Surrogate-model predictions

Calculations on Ta on Hf's site next to interstitial Li in monoclinic HfO2 (P21/c) with estimated HSE06 (remark: shallow levels aren't counted) yield a ε(+1/0) above the valence band maximum of 4.78 eV.
With ML-HSE06, we obtain for a single In atom replacing Ga and a vacant N site on neighbouring sites in wurtzite GaN (remark: shallow levels aren't counted) a transition level above valence band (0/-1) of 3.19 eV.
Calculations on Si on Al's site next to interstitial Co in wurtzite AlN with estimated HSE06 (remark: shallow levels aren't counted) yield a thermodynamic -1/-2 level above the valence band of 5.54 eV.
Calculations on a nearest-neighbor pair of niobium on the gallium site and substitutional chlorine on the arsenic sublattice in zinc-blende GaAs (F-43m) with ML-estimated HSE06 (remark: shallow levels aren't counted) yield a +1/0 level, VBM-referenced of 0.94 eV.
Calculations on Nb in place of one Ga atom paired with Si on the O site in monoclinic Ga2O3 with ML-estimated HSE06 (remark: shallow levels aren't counted) yield a position of the +1/0 level above the VBM of 2.61 eV.
With ML-predicted HSE06, we obtain for the first-neighbour pair formed by substitutional Ga on the Sn site and one Ca atom in place of a host Sn atom in rutile SnO2 (remark: shallow levels aren't counted) a thermodynamic charge transition level (+1/0) from the valence band of 0.44 eV.
With surrogate HSE06, we obtain for the nearest-neighbour configuration of the F_Se substitutional defect and La substituting for Zn in zinc-blende ZnSe (remark: shallow levels aren't counted) a transition level above valence band (+2/0) of 1.69 eV.
With ML-estimated HSE06, we obtain for Ca substituting for Al paired with the Li-on-Al substitution at nearest-neighbour distance in θ-Al2O3 (remark: shallow levels aren't counted) a -2/-3 level, VBM-referenced of 2.56 eV.
Calculations on a nearest-neighbor pair of the In vacancy and Ga substituting for In in bixbyite In2O3 (Ia-3) with ML-predicted HSE06 (remark: shallow levels aren't counted) yield an energy of the +1/0 transition above the valence band top of 0.94 eV.
With surrogate HSE06, we obtain for a complex of Lu at a Zr site and P at an O site in zircon (ZrSiO4) (remark: shallow levels aren't counted) a transition level above valence band (+2/0) of 2.48 eV.
With estimated HSE06, we obtain for Mo on Zn's site next to interstitial H in wurtzite ZnO (remark: shallow levels aren't counted) an energy of the +2/+1 transition above the valence band top of 2.13 eV.
With surrogate HSE06, we obtain for a nearest-neighbor pair of an O vacancy and substitutional Sc on the Si sublattice in α-quartz SiO2 (remark: shallow levels aren't counted) a +1/-1 charge-state transition energy above the VBM of 4.2 eV.
With ML-HSE06, we obtain for B at a site normally held by Si next to the Be interstitial in β-Si3N4 (remark: shallow levels aren't counted) a transition level above valence band (+1/-1) of 4.23 eV.
With ML-HSE06, we obtain for an extra Li atom between lattice sites immediately neighbouring one Hf atom in place of a host Be atom in wurtzite BeO (remark: shallow levels aren't counted) an energy of the +1/-1 transition above the valence band top of 7.51 eV.
Calculations on a nearest-neighbor pair of the zirconium vacancy and substitutional sulfur on the oxygen sublattice in m-ZrO2 with estimated HSE06 (remark: shallow levels aren't counted) yield a thermodynamic +4/+2 level above the valence band of 1.87 eV.
Calculations on the P_S-N_i complex in zinc-blende ZnS with ML-HSE06 (remark: shallow levels aren't counted) yield a E(+1/0) − E_VBM of 0.94 eV.
Calculations on Zn substituting for Ge beside P at a Ge site in rutile GeO2 (P42/mnm) with surrogate HSE06 (remark: shallow levels aren't counted) yield an energy of the +1/0 transition above the valence band top of 0.5 eV.
Calculations on the Sc_B substitutional defect and one Cl atom in place of a host N atom on neighbouring sites in hexagonal BN with ML-estimated HSE06 (remark: shallow levels aren't counted) yield a +1/0 level, VBM-referenced of 4.39 eV.
Calculations on interstitial H beside Be substituting for W in 2H-WS2 (P63/mmc) with surrogate HSE06 (remark: shallow levels aren't counted) yield a thermodynamic charge transition level (-1/-2) from the valence band of 1.05 eV.
Calculations on an interstitial Be atom immediately neighbouring a single As atom replacing C in diamond with estimated HSE06 (remark: shallow levels aren't counted) yield an energy of the +2/+1 transition above the valence band top of 2.03 eV.
With surrogate HSE06, we obtain for a nearest-neighbor pair of a Co interstitial and Te in place of one Si atom in Si-I (remark: shallow levels aren't counted) a position of the +1/0 level above the VBM of 1.1 eV.
Calculations on a nearest-neighbor pair of interstitial Be and substitutional Sb on the C sublattice in 4H-SiC (P63mc) with ML-predicted HSE06 (remark: shallow levels aren't counted) yield a transition level above valence band (+3/+1) of 1.44 eV.